Learned estimates of DFT results for possibly hypothetical materials (not calculations)

When monoclinic K2Ta2AgSbCl16 (Cm) is calculated with ML-r²SCAN and r²SCAN+rVV10, the electronic permittivity is 3.43.

We ran ML-HSE on Li2CoF5 (Pm) and found that its electronic permittivity is 2.32.

When Ce9Pu6Sn5O40 (P-1) is calculated with ML-HSE06, on the structure from r²SCAN, the electronic permittivity in HSE06 is 5.25.

When ScGeSbO6 (C2221) is calculated with ML-HSE, the electronic permittivity is 3.93.